| Compound | Space group | Case | Functional | Remark | Result |
|---|---|---|---|---|---|
| crystalline Zr3Pt–ZrO2 interface | - | - | ML-r2SCAN meta-GGA | a learned potential made the glass | W_sep (unrelaxed) 4.3 J/m² |
| AsTe glass (atomic ratio As:Te = 49:51) | - | - | an ML model of a learned potential | - | ρ 5.3 g/cc |
| C2DyW (100) surface | Pnma, no. 62 | - | ML-r2SCAN meta-GGA | - | γ_surf 2.4 J/m² |
| Hf2RhGe | P21/m | Rh migration by the vacancy mechanism, path: the easiest | ML-r²SCAN on a learned potential's paths | - | activation barrier for hopping 1.7 eV |
| crystalline Zr3Nb on amorphous HfO2 | - | - | ML-r2SCAN meta-GGA | a learned potential made the glass; this method failed a lab check | Φm,eff 3.6 eV |
| Pd3B/Ga2AsSb(110) contact | - | - | ML-r²SCAN with HSE06 band edges | this method failed a lab check | Ec − EF at the interface 0.2 eV |
| GaO3Ta2 | P4/mmm, no. 123 | - | ML-r2SCAN meta-GGA | - | shear modulus 120 GPa |
| orthorhombic Bi2O5Si | Cmc21, no. 36 | aluminum-for-silicon substitution (Al_Si) | ML-r²SCAN with HSE06 band edges | further charges may be stable | transition level ε(0/1-) measured from the VBM 0.6 eV |
| In3IrSr3Zn | R-3m, no. 166 | - | ML-r2SCAN meta-GGA | - | shear modulus 22 GPa |
| Ag3I2Br | Immm | - | ML-r²SCAN+rVV10 | - | conduction-band effective mass 0.21 mₑ |
| ReSrTe3W2 (100) surface | P21/m, no. 11 | - | ML-r²SCAN+rVV10 | - | E_vac − EF 3.6 eV |
| LuOs2Si2 (211) surface | I4/mmm, no. 139 | - | ML-r2SCAN meta-GGA | - | E_vac − EF 4.4 eV |